Estimated by a model fitted to DFT

ML-predicted r2SCAN+rVV10 predicts that a film of cubic Ti₃AlN (111) on orthorhombic YGe₃ (001) has a work of separation of 2.86 J/m².

ML-predicted r2SCAN+rVV10 gives Na (110) bonded to BeO (101̄0) (remark: this method failed a lab check: a work of adhesion's change between two substrates) a work of separation of 0.39 J/m².

ML-predicted r2SCAN+rVV10 gives Pm-3m Sr3SnO(100) on P6/mmm NbAu2(11-20) a work of separation of 2.04 J/m².

ML-predicted r2SCAN+rVV10 predicts that a film of hexagonal MnAs (101̄1) on monoclinic LuNbO₄ (010) (remark: this method failed a lab check: work of separation) has a work of separation of 0.69 J/m².

ML-predicted r2SCAN+rVV10 predicts that Pnma TiSi(210) on C2/m NbSb2(10-1) has a work of separation of 1.39 J/m².

ML-predicted r2SCAN+rVV10 gives a film of rhombohedral Fe₂O₃ (101̄1) on tetragonal KAlF₄ (001) a work of separation of 0.38 J/m².

ML-predicted r2SCAN+rVV10 predicts that Pd (001) bonded to LaGaO₃ (100) (remark: this method failed a lab check: a work of adhesion's change between two substrates) has a work of separation of 1.56 J/m².

ML-predicted r2SCAN+rVV10 gives a film of tetragonal NbGa₃ (112) on tetragonal TaRu (110) a work of separation of 4.19 J/m².